| compound | space group | system | functional | remark | result |
|---|---|---|---|---|---|
| monoclinic TlSbH<sub>2</sub>F<sub>8</sub> | C2/m, no. 12 | - | ML-r2SCAN | - | E<sub>f</sub> -2.1 eV/atom |
| TaNi12 | Im-3 | (211) surface | ML-r2SCAN | - | vacuum work function 4.6 eV |
| orthorhombic HfVPd₆ (610) | #62 | - | ML-r2SCAN | - | r²SCAN adsorption energy of NH<sub>3</sub> -1.2 eV |
| GeC | Immm | - | ML-r2SCAN | - | ε(0) 13 |
| KRaAs | Pnma | (210) surface | ML-r2SCAN | - | surface energy σ 0.4 J m-2 |
| BaZn2GeAs4O13 | P21 | - | ML-r2SCAN | - | ε(0) 8 |
| tetragonal HfW<sub>2</sub>C<sub>3</sub> | I4/mmm, no. 139 | (110) slab | ML-r2SCAN | - | surface energy σ 1.5 J m-2 |
| MoSi<sub>2</sub>(110) on top of CaS(100) | - | - | ML-r2SCAN+rVV10 with HSE06 band edges | this method failed a lab check | electron injection barrier 1.1 eV |
| monoclinic HfS<sub>2</sub>Cl<sub>2</sub> | C2/m, no. 12 | - | ML-r2SCAN+rVV10 | - | predicted E<sub>gap</sub> 1.8 eV |
| InSb(110) deposited on RbLaO<sub>2</sub>(10-14), coincidence cell 3 | - | - | ML-r2SCAN+rVV10 with HSE06 band edges | - | band offset VBM(InSb) − VBM(RbLaO<sub>2</sub>) 1.7 eV |
| orthorhombic IrSiSn<sub>2</sub> | Cmcm, no. 63 | - | ML-r2SCAN | - | E<sub>f</sub> -0.1 eV/atom |
| a-Se-Si-Ge (16 at.% Si and 11 at.% Ge, balance Se) | - | - | ML-r2SCAN+D3 | a learned potential made the glass | form. energy -0.2 eV/atom |
| rhombohedral Zn<sub>5</sub>Fe<sub>3</sub>IrRh<sub>7</sub>W | R3m, no. 160 | - | ML-r2SCAN | - | predicted E<sub>gap</sub> 0.0 eV |
| a-Ga<sub>0.5</sub>Ba<sub>0.5</sub>O<sub>1.5</sub>N<sub>0.17</sub> in contact with SiGe | - | - | ML-r2SCAN with hybrid band edges | a learned potential made the glass; this method failed a lab check | band offset CBM(Ga<sub>0.5</sub>Ba<sub>0.5</sub>O<sub>1.5</sub>N<sub>0.17</sub>) − CBM(SiGe) 1.2 eV |
| a-Al-Hf-Sr-Zr-O (cation ratio Al:Hf:Sr:Zr = 68:17:9:6) | - | - | ML-r2SCAN | a learned potential made the glass | total dielectric constant (electronic + ionic) 11 |
| monoclinic calcium orthoarsenate (Ca<sub>3</sub>(AsO<sub>4</sub>)<sub>2</sub>) | P2<sub>1</sub>/c, no. 14 | - | ML-HSE06 | - | high-frequency dielectric constant ε<sub>∞</sub> 2.8 |
| hexagonal metallic silver (Ag) | P6<sub>3</sub>/mmc, no. 194 | isolated Ga impurity | ML-r2SCAN | - | enthalpy of solution from the pure element -0.1 eV |
| triclinic MgAlSn<sub>4</sub> | P1, no. 1 | migration of the magnesium vacancy, path: the easiest | ML-r2SCAN on a learned potential's paths | - | E<sub>m</sub> 0.8 eV |
| trigonal Cu<sub>5</sub>V<sub>2</sub>O<sub>10</sub> | P-3m1, no. 164 | - | ML-r2SCAN+U | - | predicted E<sub>gap</sub> 1.4 eV |
| rhombohedral Ag<sub>6</sub>Zn<sub>3</sub>Si<sub>5</sub>Te<sub>12</sub> | R3, no. 146 | - | ML-r2SCAN | - | average lattice thermal conductivity κ<sub>L</sub> at 300 K without isotope scattering (Boltzmann transport equation, r2SCAN) 0.7 W m-1 K-1 |
| bilayer ZnAl2S4 | - | - | ML-r2SCAN+rVV10 | this method failed a lab check | interlayer separation energy 0.45 J m-2 |
| a-Ge<sub>0.6</sub>Mg<sub>0.4</sub>O<sub>1.37</sub>N<sub>0.15</sub> in contact with SiGe<sub>3</sub> | - | - | ML-r2SCAN with hybrid band edges | a learned potential made the glass; this method failed a lab check | band offset CBM(Ge<sub>0.6</sub>Mg<sub>0.4</sub>O<sub>1.37</sub>N<sub>0.15</sub>) − CBM(SiGe<sub>3</sub>) 1.1 eV |
| a-IZO (In:Zn = 76:24) | - | - | ML-r2SCAN+rVV10 | a learned potential made the glass | energy of formation from the elements -1.7 eV/atom |
| Cu2BeY2Te6 | C2/m | - | ML-r2SCAN+rVV10 | - | unscreened plasma frequency 1.8 eV |
| Al2Ge3O9 | P63/mcm | - | ML-r2SCAN | - | modulus of rigidity 78 GPa |
| amorphous Si13Ge12Ga9S66 | - | - | ML-HSE06 | a learned potential made the glass | predicted band gap excluding tail states 3.0 eV |
| triclinic SrH<sub>3</sub>C<sub>5</sub>O<sub>3</sub>P | P-1, no. 2 | migration of the strontium vacancy, ion charge: 1, path: the easiest | ML-HSE06 on a learned potential's paths | - | E<sub>m</sub> 1.8 eV |
| amorphous Ti26Mg22Zr15N37 | - | - | ML-r2SCAN | a learned potential made the glass; the modulus is about 15% above a fully relaxed glass's | Young's modulus (Y) 138 GPa |
| RbF(100) deposited on ThSiO<sub>4</sub>(110) | - | - | ML-r2SCAN+rVV10 with HSE06 band edges | - | band offset VBM(RbF) − VBM(ThSiO<sub>4</sub>) -1.5 eV |
| monoclinic Cs<sub>2</sub>GeO<sub>2</sub>S | C2/m, no. 12 | - | ML-r2SCAN | - | mean linear CTE at 300 K 27 ppm/K |
| SrSiO<sub>3</sub>/SrSnO<sub>3</sub> interface on a (001) SrTiO<sub>3</sub> substrate | - | - | an ML model of a dielectric-dependent hybrid+SOC | this method failed a lab check | band offset VBM(SrSiO<sub>3</sub>) − VBM(SrSnO<sub>3</sub>) 0.8 eV |
| Cu2BeSnSe4 | I-42m | Cu vacancy | ML-r2SCAN+rVV10 with HSE06 band edges | further charges may be stable | E(0/−) - E<sub>VBM</sub> 0.0 eV |